ML-r2SCAN predicts that MgAuZn2 (Fm-3m) has an unscreened plasma frequency of 8.81 eV.
ML-r2SCAN predicts that Sc4Cu3Ag (P4/mmm, tetragonal) has an unscreened plasma frequency of 4.99 eV.
ML-r2SCAN predicts that MnRuIr4 (Pmmm, orthorhombic) has an unscreened plasma frequency of 4.86 eV.
ML-r2SCAN+rVV10 gives Er8Te3Au4O (Cmcm, orthorhombic) an unscreened plasma frequency of 2.26 eV.
ML-r2SCAN predicts that V11Re2PtW (P63/mmc, hexagonal) has an unscreened plasma frequency of 3.17 eV.
ML-r2SCAN predicts that Cu2AlSi (Cmcm) has an unscreened plasma frequency of 6.19 eV.
ML-r2SCAN gives La2B2C3 (Pnnm, orthorhombic) an unscreened plasma frequency of 1.93 eV.
ML-r2SCAN predicts that La2MgNi3 (P-3m1, trigonal) has an unscreened plasma frequency of 3.27 eV.
ML-r2SCAN predicts that Th2AlNi3Sb8Ir4 (Immm, orthorhombic) has an unscreened plasma frequency of 2.64 eV.
ML-r2SCAN predicts that WRhIr2 (Ama2, orthorhombic) has an unscreened plasma frequency of 4.36 eV.
ML-r2SCAN predicts that MgFeGa4 (Cmcm, orthorhombic) has an unscreened plasma frequency of 3.64 eV.
ML-r2SCAN, from the Fermi surface gives Fe3Co3C (Fd-3m, cubic) a mean free-carrier plasma frequency ω_pl of 2.95 eV.
ML-r2SCAN gives CaPd5In7 (P-3, trigonal) an unscreened plasma frequency of 4.41 eV.
ML-r2SCAN+rVV10 predicts that Y5Bi4Po (Immm, orthorhombic) has an unscreened plasma frequency of 2.92 eV.
ML-r2SCAN gives ZrTiV (P4/mmm, tetragonal) an unscreened plasma frequency of 3.20 eV.
ML-r2SCAN predicts that NaCo2As2 (I4/mmm, tetragonal) has an unscreened plasma frequency of 3.46 eV.
ML-r2SCAN predicts that Y9Zr3Si3Ru24W (R3m) has an unscreened plasma frequency of 2.36 eV.
ML-r2SCAN predicts that Mn3Co2Si3Tc4 (P4/mmm, tetragonal) has an unscreened plasma frequency of 3.08 eV.
ML-r2SCAN gives Al6Ga3Ge14Pt7 (C2/m, monoclinic) an unscreened plasma frequency of 3.11 eV.
ML-r2SCAN gives La5Ge2C2 (Pnma, orthorhombic) an unscreened plasma frequency of 0.93 eV.
ML-r2SCAN predicts that TiHg2Cu (P4/mmm, tetragonal) has an unscreened plasma frequency of 4.67 eV.
ML-r2SCAN gives Nb4SnC2Bi (P-6m2, hexagonal) an unscreened plasma frequency of 4.92 eV.
ML-r2SCAN predicts that CaCoPt (C2/m, monoclinic) has an unscreened plasma frequency of 3.23 eV.
ML-r2SCAN predicts that Ag2NiAl (Pmmn, orthorhombic) has an unscreened plasma frequency of 6.17 eV.